Estimates for ideal, clean interfaces

We ran estimated r2SCAN+rVV10 on cubic Ir(110) on a monoclinic Nb6C5(110) substrate and found that its interface separation energy is 5 J m-2.

We ran estimated r2SCAN+rVV10 on hexagonal Zr5Ge3(10-10) on a TiAl3-type NbGa3(001) substrate and found that its interface separation energy is 3.55 J m-2.

We ran estimated r2SCAN+rVV10 on Pm-3m HfIr3(100) on Fm-3m Li2S(110) (remark: this method failed a lab check: work of separation) and found that its interface separation energy is 1.83 J m-2.

We ran estimated r2SCAN+rVV10 on tetragonal BaNb4O6(001) on a cubic RuS2(100) substrate (remark: this method failed a lab check: work of separation) and found that its interface separation energy is 1.42 J m-2.

We ran estimated r2SCAN+rVV10 on AgMg(110) on PbF2(110) (fluorite structure) (remark: this method failed a lab check: a work of adhesion's change between two substrates) and found that its work of interfacial separation per unit area is 0.81 J m-2.

When hexagonal Mg(10-10) on an orthorhombic ZrSi(010) substrate is calculated with estimated r2SCAN+rVV10, the interface separation energy is 1.94 J m-2.

We ran estimated r2SCAN+rVV10 on orthorhombic Ni2Si(100) on an orthorhombic SrSn(111) substrate and found that its interface separation energy is 2.14 J m-2.

When La(111) on TiO2-ended BaTiO3(001) (cubic perovskite structure) is calculated with estimated r2SCAN+rVV10 (remark: this method failed a lab check: a work of adhesion's change between two substrates), the work of interfacial separation per unit area is 2.88 J m-2.

We ran estimated r2SCAN+rVV10 on monoclinic HgCdO2(100) on an orthorhombic CaSO4(100) substrate and found that its interface separation energy is 0.81 J m-2.

When P4/mmm CuAu(001) on R-3c GaF3(11-20) is calculated with estimated r2SCAN+rVV10 (remark: this method failed a lab check: work of separation), the interface separation energy is 0.95 J m-2.

When MgCu2-type ScNi2(110) on a monoclinic MgV2O6(001) substrate is calculated with estimated r2SCAN+rVV10 (remark: this method failed a lab check: work of separation), the interface separation energy is 2.42 J m-2.

When face-centered cubic Au(100) on a tetragonal Nb3Si(100) substrate is calculated with estimated r2SCAN+rVV10, the interface separation energy is 3.54 J m-2.

We ran estimated r2SCAN+rVV10 on cubic LaMg2(100) on a cubic ErSb(100) substrate and found that its interface separation energy is 1.53 J m-2.

When orthorhombic WTe2(001) on a hexagonal MgB2(10-10) substrate is calculated with estimated r2SCAN+rVV10, the interface separation energy is 1.2 J m-2.

We ran estimated r2SCAN+rVV10 on Fe2P-type Pd2Si(10-10) on an orthorhombic SrGd2O4(001) substrate (remark: this method failed a lab check: work of separation) and found that its interface separation energy is 1.46 J m-2.

We ran estimated r2SCAN+rVV10 on R-3m Bi(0001) on C2/m TiO(20-1) and found that its interface separation energy is 0.96 J m-2.